formula  symmetry  method  average volume per atom [A^3/atom]
Yb$_{2}$SnNbO$_{6}$  C2/m  ML-r2SCAN meta-GGA  13.1
Ta$_{10}$B$_{3}$RuPt$_{8}$  P$\bar{4}$2m  ML-r2SCAN meta-GGA  15.0
Hf$_{8}$Tl$_{2}$Al$_{2}$As$_{5}$  P$\bar{3}$m1  ML-DFT (PBEsol)  20.1
SrBiCrTcO$_{6}$  P2$_{1}$  ML-r²SCAN+U  12.0